Output of a DFT surrogate for real and hypothetical materials (not simulated directly).

Within an ML model of a dielectric-dependent hybrid + spin-orbit coupling, the interface of β-(InxGa1−x)2O3 (x = 0.125) with β-Al0.75In0.5Ga0.75O3 (substrate: β-Al0.25In0.25Ga1.5O3(−201)) (remark: this method failed a lab check) is found to have an electron barrier from the first layer into the second of 0.3 eV.
the interface of PbZrxSn1−xO3 (x = 0.25) with YInxLu1−xO3 (x = 0.75) (substrate: PrScO3(001)) was studied in an ML model of a dielectric-dependent hybrid + spin-orbit coupling (remark: this method failed a lab check), where its electron barrier from the first layer into the second equals 1.5 eV.
the interface of KxNa1−xTaO3 (x = 0.5) with NaTaO3 (substrate: K0.5Ag0.5NbO3(001)) was studied in an ML model of a dielectric-dependent hybrid + spin-orbit coupling (remark: this method failed a lab check), where its electron barrier from the first layer into the second equals 0.2 eV.
the interface of PbSnO3 with LaLuxY1−xO3 (x = 0.75) (substrate: SrTiO3(001)) was studied in an ML model of a dielectric-dependent hybrid + spin-orbit coupling (remark: this method failed a lab check), where its electron barrier from the first layer into the second equals 3.4 eV.